Values estimated by a neural network for possibly hypothetical materials (not calculations)

ML-r²SCAN+rVV10 run on YbBeSnBi3Au (Imm2) finished: average interband contribution to Im(ε) in the 800–2500 nm range = 36.4
ML-r2SCAN meta-GGA run on MgSc5Ir6 (Cmmm) finished: average interband contribution to Im(ε) in the 800–2500 nm range = 43.8
ML-r2SCAN meta-GGA run on Ti2MoPd (Immm) finished: average interband contribution to Im(ε) in the 800–2500 nm range = 47.7
ML-r2SCAN meta-GGA run on CaZnSn2 (P4/mmm) finished: average interband contribution to Im(ε) in the 800–2500 nm range = 50.6
ML-r2SCAN meta-GGA run on MgTi6Zn2Ga2Ge (P21/m) finished: average interband contribution to Im(ε) in the 800–2500 nm range = 33.7
ML-r2SCAN meta-GGA run on Y12Co5Bi (Immm) finished: average interband contribution to Im(ε) in the 800–2500 nm range = 31.0
ML-r2SCAN meta-GGA run on LiLa3Ge3 (C2/m) finished: average interband contribution to Im(ε) in the 800–2500 nm range = 20.8
ML-r2SCAN meta-GGA run on Zr13ScSi5P3N6 (Amm2) finished: average interband contribution to Im(ε) in the 800–2500 nm range = 32.7
ML-r2SCAN meta-GGA run on Pd5Zn2Bi (Pbam) finished: average interband contribution to Im(ε) in the 800–2500 nm range = 50.6
ML-r²SCAN+rVV10 run on SrLi2BiSb (P4/nmm) finished: average interband contribution to Im(ε) in the 800–2500 nm range = 5.1
ML-r2SCAN meta-GGA run on ZrNiRhAl (P2) finished: average interband contribution to Im(ε) in the 800–2500 nm range = 37.3
ML-r²SCAN+rVV10 run on Ba8Y5Rh2SeS6 (P4mm) finished: average interband contribution to Im(ε) in the 800–2500 nm range = 13.3